These calculated values have been blurred a little, so none is exact

compound & system & theory & remark & thermodynamic charge transition level (+3/+2) from the valence band [eV] \\
\hline
monoclinic HfO2 & substitutional N on the O site and a single C atom replacing O on neighbouring sites & approximate HSE06 & a level of C_O–N_O may be missing & 2.96 \\